# Estimates from a network trained on simulations for possibly hypothetical materials (not first-principles results)

MoCoCa in Pnma, Co–Mo exchange defect, charge: 0 | ML-r2SCAN | E<sub>f</sub> (close antisite pair): 1.3 eV
FrPaBr<sub>6</sub> in R-3m | ML-r²SCAN+rVV10 | hole effective mass m<sub>p</sub>*: 1.8 m0
amorphous Ge17Sb23S31As29 | ML-r²SCAN+rVV10 (remark: a learned potential made the glass) | per-atom formation energy: 0.0 eV/atom
KAg4F5 in F-43m | ML-r²SCAN+rVV10 | average electron effective mass: 0.6 m0
glassy (WO<sub>3</sub>)<sub>0.925</sub>(Nb<sub>2</sub>O<sub>5</sub>)<sub>0.075</sub> | ML-r2SCAN (remark: a learned potential made the glass) | dielectric constant κ (static): 13
gallium niobate in C2/m, F<sub>O</sub>, under the most favorable growth conditions for the defect | ML-r²SCAN with HSE06 band edges (remark: further charges may be stable) | formation energy with the Fermi level at midgap: -0.6 eV
glassy In<sub>18</sub>Ge<sub>5</sub>Te<sub>68</sub>S<sub>9</sub> | ML-r²SCAN+rVV10 (remark: a learned potential made the glass) | density: 5.6 g/cm^3
Zr3Mn2Pt in P4/mbm | ML-r2SCAN | estimated band-gap energy: 0.0 eV
(10-1)-oriented indium monotelluride surface in P2/m | ML-r²SCAN+rVV10 | ionization potential (IP): 5.1 eV
K<sub>2</sub>H<sub>2</sub>P<sub>2</sub>O<sub>6</sub>·H<sub>2</sub>O in P2<sub>1</sub>/c | ML-r2SCAN | static dielectric constant κ: 5.6
Rb<sub>2</sub>Sr<sub>3</sub>Bi<sub>2</sub>O<sub>9</sub> in R32 | ML-r²SCAN0 | estimated band-gap energy: 4.1 eV
W<sub>3</sub>Ni/a-ZrO<sub>2</sub> interface | ML-r2SCAN (remark: a learned potential made the glass; this method failed a lab check) | Φ<sub>m</sub>,eff: 4.1 eV